Surrogate-model predictions

{"compound": "Tl(101̄1) [P6₃/mmc] grown on Ti(0001) [P6₃/mmc]", "method": "ML-r2SCAN+rVV10", "work of separation [J/m²]": 2.17}
{"compound": "Cr(110) in contact with RuO₂(100)", "method": "ML-r2SCAN+rVV10", "remark": "this method has passed no lab check, and failed one on pairs that react", "work of separation [J/m²]": 4.41}